formula & space group & system & method & remark & result \\
\hline
Bi2Mo3O12 & R-3 & (01-12) surface & ML-r²SCAN & - & VBM depth below vacuum 7.78 eV \\
Tl$_{2}$PbI$_{6}$ & #14 & - & ML-r²SCAN+rVV10 & - & effective mass of electrons 0.67 m_e \\
Ga$_{0.6875}$Al$_{0.3125}$As/Al$_{0.5}$In$_{0.5}$As on GaP(110) & - & - & ML-HSE06+SOC & this method failed a lab check & CBO (In$_{0.5}$Al$_{0.5}$As − Al$_{0.3125}$Ga$_{0.6875}$As) -0.37 eV \\
ScIn & Pm-3m & In and Sc on each other's sites, charge: 0 & ML-r²SCAN & - & swap energy ΔE$_{swap}$ for two nearby atoms 1.63 eV \\
Tb$_{2}$Mg$_{2}$ScRh & #194 & - & ML-r²SCAN & - & compression modulus 54 GPa \\
amorphous Hf33Si49Se18 & - & - & ML-r²SCAN+rVV10 & a learned potential made the glass & ΔE$_{f}$ -0.56 eV per atom \\
a-Hf$_{0.42}$Al$_{0.36}$La$_{0.22}$O$_{0.7}$N$_{0.67}$ & - & - & ML-r²SCAN & a learned potential made the glass & ε$_{s}$ 19.6 \\
Sc(OH)3 & R-3 & (02-21) surface & ML-r²SCAN & - & VBM depth below vacuum 6.48 eV \\
Ta$_{10}$Zn$_{4}$In$_{6}$Ge & #186 & - & ML-r²SCAN & - & unscreened plasma frequency 2.11 eV \\
Mg$_{3}$Tl$_{2}$InAg$_{3}$Se$_{9}$ & #20 & - & ML-r²SCAN and r²SCAN+rVV10 & - & static ε$_{r}$ 11.1 \\
Sr0.5Pb0.5HfO3/LaAl0.5Ga0.5O3 on BiScO3(001) & - & - & an ML model of a dielectric-dependent hybrid+SOC & this method failed a lab check & VBO (Sr$_{0.5}$Pb$_{0.5}$HfO$_{3}$ − LaAl$_{0.5}$Ga$_{0.5}$O$_{3}$) 0.72 eV \\
CdTe$_{0.1875}$S$_{0.8125}$/InP$_{0.5}$As$_{0.5}$ on Al$_{0.9375}$Ga$_{0.0625}$Sb(001) & - & - & ML-HSE06+SOC & this method failed a lab check & CBO (InAs$_{0.5}$P$_{0.5}$ − CdS$_{0.8125}$Te$_{0.1875}$) -0.22 eV \\
Fm-3m PtSn2(111) on R-3m BaGeF6(11-20) & - & - & ML-r²SCAN+rVV10 & this method failed a lab check & interfacial work of separation 0.24 J/m2 \\
a-As$_{19}$Te$_{20}$Se$_{61}$ (at.%) & - & - & ML-r²SCAN & a learned potential made the glass & ε$_{s}$ 15.3 \\
Ba2Ca2MgSb2O2 & P3m1 & at 300 K & ML-r²SCAN+rVV10 & - & κ$_{lat}$ without phonon-isotope scattering 2.77 W/(m·K) \\
HfSiO$_{4}$ with a crystalline Ag$_{3}$Ba overlayer, with 7 O/nm² at the interface & - & - & ML-r²SCAN & a learned potential made the glass; this method failed a lab check & EWF 4.42 eV \\
Rb3Ra4PaS9O3 & P-1 & - & ML-r²SCAN+rVV10 & - & hole effective mass m$_{p}$* 3.7 m_e \\
barium fluorotitanate (BaTiF$_{6}$) & #225 & - & ML-r²SCAN+U & - & modulus of rigidity (G) 13.4 GPa \\
NiNbO$_{2}$ & #33 & - & ML-r²SCAN & - & predicted energy gap 0.00 eV \\
Cd(10$\bar{1}$0)/CdF$_{2}$(111) Schottky contact, coincidence cell 2 & - & - & ML-r²SCAN+rVV10 with HSE06 band edges & this method failed a lab check & φ$_{Bn}$ 0.22 eV \\
Fm-3m Pt(100) on Cmc21 Mg2PN3(100) & - & - & ML-r²SCAN+rVV10 & this method failed a lab check & interfacial work of separation 2.06 J/m2 \\
BaSnP$_{2}$ & #122 & - & ML-r²SCAN & - & compression modulus 42.7 GPa \\
KAuSe & #63 & nitrogen at the selenium position & ML-HSE06 & further charges may be stable & acceptor ionization energy (0/-1) 1.73 eV \\
amorphous Ta62La38 & - & - & ML-r²SCAN & a learned potential made the glass & density (d) 10.93 g/cm³ \\